amorphous As25Ge4Se71 was studied in ML-DFT (r2SCAN) (remark: a learned potential made the glass), where its ε(0) equals 9.8.

a-Ca18Sb30Te33Se19 was studied in ML-DFT (r2SCAN) (remark: a learned potential made the glass), where its ε(0) equals 31.1.

Within ML-DFT (r2SCAN), amorphous 50HfO2·28TiO2·12.8La2O3·9.1Al2O3 (remark: a learned potential made the glass) is found to have an ε(0) of 20.4.

Within ML-DFT (r2SCAN), amorphous 68.1ZnO·22SnO2·9.9Ga2O3 (remark: a learned potential made the glass) is found to have an ε(0) of 13.5.

Within ML-DFT (r2SCAN), amorphous 62.5HfO2·25B2O3·12.5GeO2 (remark: a learned potential made the glass) is found to have an ε(0) of 11.1.

amorphous 26.1Nb2O5·18.8Al2O3·29HfO2·26.1SiO2 was studied in ML-DFT (r2SCAN) (remark: a learned potential made the glass), where its ε(0) equals 12.7.

Within ML-DFT (r2SCAN), a-Si0.56Al0.26Zr0.18O1.291N0.386 (remark: a learned potential made the glass) is found to have an ε(0) of 8.5.

amorphous 56MgO·30ZnO·14ZrO2 was studied in ML-DFT (r2SCAN) (remark: a learned potential made the glass), where its ε(0) equals 13.2.

a-Ge16As39Se45 was studied in ML-DFT (r2SCAN) (remark: a learned potential made the glass), where its ε(0) equals 11.2.

Within ML-DFT (r2SCAN), amorphous 73.9Al2O3·26.1GeO2 (remark: a learned potential made the glass) is found to have an ε(0) of 8.8.

amorphous 37.9Al2O3·44.1MgO·17.9SiO2 was studied in ML-DFT (r2SCAN) (remark: a learned potential made the glass), where its ε(0) equals 8.2.

Within ML-DFT (r2SCAN), amorphous In46Sn28Ga26 oxide (remark: a learned potential made the glass) is found to have an ε(0) of 14.8.

Within ML-DFT (r2SCAN), amorphous 35.6B2O3·51.9SiO2·12.6P2O5 (remark: a learned potential made the glass) is found to have an ε(0) of 3.83.

Within ML-DFT (r2SCAN), amorphous 35.5Y2O3·25.8Al2O3·38.7SiO2 (remark: a learned potential made the glass) is found to have an ε(0) of 11.5.

Within ML-DFT (r2SCAN), amorphous 65.2SiO2·12.4Li2O·22.5ZrO2 (remark: a learned potential made the glass) is found to have an ε(0) of 7.34.

Within ML-DFT (r2SCAN), amorphous Se53Ga47 oxide (remark: a learned potential made the glass) is found to have an ε(0) of 8.6.